Estimates, from a fitted model

For each compound: ML-estimated dielectric constant; ML-estimated Debye temperature [K]; ML-estimated heat of formation [eV/atom]; ML-estimated total thermal conductivity [W/(cm K)]
YTiSbO$_{6}$ | 18 511 -2.89 0.0491
Li0.92Cs0.08F | 9 542 -3.19 0.0393
La0.13Y0.87VO4 | 11 452 -3.19 0.076
MnSi$_{2}$ (manganese disilicide) | 40 729 -0.28 0.103
LuNbCdRh2O8 | 19 392 -2.12 0.0174
SrV$_{4}$Se$_{3}$O$_{17}$ | 17 361 -1.95 0.0164
ZrTiZnO$_{5}$ | 21 519 -3.07 0.0335
Zn$_{2}$Ni(AsO$_{4}$)$_{2}$ | 9 413 -1.61 0.0300